ML-r²SCAN gives Zn<sub>4</sub>V<sub>2</sub>O<sub>9</sub> (space group P2<sub>1</sub>, No. 4) a largest harvesting figure of 2.2 GPa. ML-r²SCAN predicts that V<sub>5</sub>Mo<sub>4</sub>Zn (space group P4/mmm, No. 123) has a unscreened plasma energy of free electrons of 4.5 eV. ML-r²SCAN gives BaAg2HgF6 (space group Cmmm) a highest longitudinal phonon frequency at gamma of 406 cm-1. ML-r²SCAN predicts that MgSiN2 (space group Pna21) (at 300 K) has a median speed (heat carriers) of 5.8 km/s. ML-r2SCAN+U predicts that MgMnSi<sub>2</sub>O<sub>6</sub> (space group C2/c, No. 15) (at 300 kelvin) has a frequency below which heat is carried (50%) of 85 cm-1. ML-r2SCAN+rVV10 gives YBi<sub>3</sub>(AsO<sub>4</sub>)<sub>4</sub> (space group P-4, No. 81) a Young's modulus of 132 GPa. ML-r²SCAN predicts that SrHf2Zn4 (space group I4/mmm) has an interband ε2 (1.5 eV) of 20. ML-r²SCAN gives La<sub>2</sub>RhGa (space group Amm2, No. 38) a lowest plasmon of 12 eV.